Estimates for ideal, clean interfaces

estimated r²SCAN+rVV10 predicts that Nb(110) deposited on ScPt(110) has a work of separation of 3.64 J m-2. estimated r²SCAN+rVV10 predicts that baddeleyite-structured ZrO<sub>2</sub>(001) with a K(110) overlayer (remark: this method failed a lab check: a work of adhesion's change between two substrates) has a work of separation of 0.7 J m-2. estimated r²SCAN+rVV10 gives Ti<sub>3</sub>Al(20-21) deposited on ThRh<sub>3</sub>(111) a work of separation of 4.48 J m-2. estimated r²SCAN+rVV10 predicts that Hf<sub>3</sub>Al<sub>3</sub>C<sub>5</sub>(0001) deposited on V<sub>3</sub>Ge(111) has a work of separation of 3.86 J m-2.